Estimated by a model fitted to DFT

At the surrogate HSE06 level, one C atom in place of a host O atom in the first coordination shell of Sr substituting for In in bixbyite In2O3 (remark: shallow levels aren't counted) shows a transition level above valence band (+3/+1) of 2.56 eV.